{"formula": "AuAl2 (111) contact to InSe monolayer", "xc": "ML-r2SCAN+rVV10 with HSE06 band edges", "remark": "this method failed a lab check", "electron barrier [eV]": 0.2}
{"formula": "Sb (01-12) contact to BiOCl monolayer", "xc": "ML-r2SCAN+rVV10 with HSE06 band edges", "remark": "this method failed a lab check", "electron barrier [eV]": -0.2}
{"formula": "PtTe contact to GaSe monolayer", "xc": "ML-r2SCAN+rVV10 with HSE06 band edges", "remark": "this method failed a lab check", "electron barrier [eV]": 1.4}
{"formula": "TiSe2 contact to BiOCl monolayer", "xc": "ML-r2SCAN+rVV10 with HSE06 band edges", "remark": "this method failed a lab check", "electron barrier [eV]": 0.8}
{"formula": "TiC (100) contact to BiOI monolayer", "xc": "ML-r2SCAN+rVV10 with HSE06 band edges", "remark": "this method failed a lab check", "electron barrier [eV]": -0.2}
{"formula": "monolayer PtS2 on Ir(110)", "xc": "ML-r2SCAN+rVV10 with HSE06 band edges", "remark": "this method failed a lab check", "electron barrier [eV]": 1.3}
{"formula": "VS2 contact to MoSSe monolayer (S side down)", "xc": "ML-r2SCAN+rVV10 with HSE06 band edges", "remark": "this method failed a lab check", "electron barrier [eV]": 1.1}
{"formula": "NbS2 contact to PdS2 monolayer", "xc": "ML-r2SCAN+rVV10 with HSE06 band edges", "remark": "this method failed a lab check", "electron barrier [eV]": 1.7}
{"formula": "Co (0001) contact to ZrNCl monolayer", "xc": "ML-r2SCAN+rVV10 with HSE06 band edges", "remark": "this method failed a lab check", "electron barrier [eV]": 0.2}
{"formula": "In (101) contact to ZrS2 monolayer", "xc": "ML-r2SCAN+rVV10 with HSE06 band edges", "remark": "this method failed a lab check", "electron barrier [eV]": 0.3}
{"formula": "monolayer WSSe (S side down) on Tl(0001)", "xc": "ML-r2SCAN+rVV10 with HSE06 band edges", "remark": "this method failed a lab check", "electron barrier [eV]": 0.2}
{"formula": "ZrN (100) contact to GeS monolayer", "xc": "ML-r2SCAN+rVV10 with HSE06 band edges", "remark": "this method failed a lab check", "electron barrier [eV]": 0.4}
{"formula": "Rh (110) contact to α-In2Se3 monolayer (tetrahedral In down)", "xc": "ML-r2SCAN+rVV10 with HSE06 band edges", "remark": "this method failed a lab check", "electron barrier [eV]": 0.3}
{"formula": "NiTe2 contact to Bi2Te3 monolayer", "xc": "ML-r2SCAN+rVV10 with HSE06 band edges", "remark": "this method failed a lab check", "electron barrier [eV]": -0.4}
{"formula": "Nb2CS2 contact to GeS monolayer", "xc": "ML-r2SCAN+rVV10 with HSE06 band edges", "remark": "this method failed a lab check", "electron barrier [eV]": 2.2}
{"formula": "Rh (110) contact to MoSSe monolayer (Se side down)", "xc": "ML-r2SCAN+rVV10 with HSE06 band edges", "remark": "this method failed a lab check", "electron barrier [eV]": 1.0}
{"formula": "Zn (0001) contact to SnS monolayer", "xc": "ML-r2SCAN+rVV10 with HSE06 band edges", "remark": "this method failed a lab check", "electron barrier [eV]": 0.9}
{"formula": "PdTe2 contact to Bi2Te3 monolayer", "xc": "ML-r2SCAN+rVV10 with HSE06 band edges", "remark": "this method failed a lab check", "electron barrier [eV]": -0.4}
{"formula": "monolayer WSSe (S side down) on Cu(111)", "xc": "ML-r2SCAN+rVV10 with HSE06 band edges", "remark": "this method failed a lab check", "electron barrier [eV]": 0.4}
{"formula": "PdBi2 contact to BiOBr monolayer", "xc": "ML-r2SCAN+rVV10 with HSE06 band edges", "remark": "this method failed a lab check", "electron barrier [eV]": -0.4}
{"formula": "ZrC (100) contact to BiOCl monolayer", "xc": "ML-r2SCAN+rVV10 with HSE06 band edges", "remark": "this method failed a lab check", "electron barrier [eV]": -0.4}
{"formula": "Zn (10-10) contact to SnS monolayer", "xc": "ML-r2SCAN+rVV10 with HSE06 band edges", "remark": "this method failed a lab check", "electron barrier [eV]": 0.9}
{"formula": "NiAl (110) contact to WS2 monolayer", "xc": "ML-r2SCAN+rVV10 with HSE06 band edges", "remark": "this method failed a lab check", "electron barrier [eV]": 0.7}
{"formula": "NiSi2 (110) contact to SnSe monolayer", "xc": "ML-r2SCAN+rVV10 with HSE06 band edges", "remark": "this method failed a lab check", "electron barrier [eV]": 0.9}
{"formula": "Ir (111) contact to MoSSe monolayer (S side down)", "xc": "ML-r2SCAN+rVV10 with HSE06 band edges", "remark": "this method failed a lab check", "electron barrier [eV]": 0.7}
{"formula": "ZrC (100) contact to ZrSe2 monolayer", "xc": "ML-r2SCAN+rVV10 with HSE06 band edges", "remark": "this method failed a lab check", "electron barrier [eV]": 0.2}
{"formula": "PdBi2 contact to ZrSe2 monolayer", "xc": "ML-r2SCAN+rVV10 with HSE06 band edges", "remark": "this method failed a lab check", "electron barrier [eV]": 0.2}
{"formula": "Ag (110) contact to MoTe2 monolayer", "xc": "ML-r2SCAN+rVV10 with HSE06 band edges", "remark": "this method failed a lab check", "electron barrier [eV]": 0.4}
{"formula": "NbC (100) contact to PtTe2 monolayer", "xc": "ML-r2SCAN+rVV10 with HSE06 band edges", "remark": "this method failed a lab check", "electron barrier [eV]": 0.5}
{"formula": "1T-TaS2 contact to MoTe2 monolayer", "xc": "ML-r2SCAN+rVV10 with HSE06 band edges", "remark": "this method failed a lab check", "electron barrier [eV]": 1.2}
{"formula": "RhTe2 contact to WS2 monolayer", "xc": "ML-r2SCAN+rVV10 with HSE06 band edges", "remark": "this method failed a lab check", "electron barrier [eV]": 1.1}
{"formula": "monolayer MoSi2N4 on VS2", "xc": "ML-r2SCAN+rVV10 with HSE06 band edges", "remark": "this method failed a lab check", "electron barrier [eV]": 1.9}